| compound | symmetry | case | theory | remark | result |
|---|---|---|---|---|---|
| KTi₂SeS₂ | P6₃/mmc | - | ML-DFT-r2SCAN | - | resistivity times mean free path 40.0 ×10⁻¹⁶ Ω m² |
| Cu₂AsS₃ | Cmc2₁ | - | ML-DFT-r2SCAN | - | absorption of a small sphere in water (700 to 1350 nm) 12.6 μm²/μm³ |
| BaWO₄(001) with a Nb₅B₆(010) overlayer | - | - | ML-r²SCAN+rVV10 with HSE06 band edges | this method failed a lab check | hole barrier 5.02 eV |
| Zr₂BeGaAgIr | P4mm | - | ML-DFT-r2SCAN | - | interband ε2 (0.75 eV) 31.6 |
| Ca₄CuRe₂O₁₂ | R3̄m | - | ML-r²SCAN+U | - | mean phonon frequency 342 cm-1 |
| Zr₃(MnO₄)₄(O₂)₂(010) | P1̄ | - | ML-DFT-r2SCAN | - | predicted gap at face 0.95 eV |
| Mg₂GaSbO₆ | R3 | 300 K | ML-DFT-r2SCAN | - | four phonon percent of heat carrying phonons scattering 3.57 |
| Ag₆Mo₂O₇IF₃ | P3m1 | - | ML-DFT-r2SCAN | - | electron mass (in the ab plane) 0.78 m_e |
| Sr₄Cu₂WMoO₁₂ | P4/m | 300 K | ML-DFT-r2SCAN | - | isochoric heat capacity 2.69 MJ/(m³ K) |
| Ca3Mn5MoF22 | P-1 | - | ML-r²SCAN+U | - | magnetisation 0.421 T |
| Ti₃MnPb₈O₂₄ | Pbcn | - | ML-DFT-HSE06 | - | predicted least direct gap 1.83 eV |
| BaSr₂H₆F₁₂ | R32 | - | ML-r²SCAN + SOC | - | r2SCAN gap with the coupling 7.88 eV |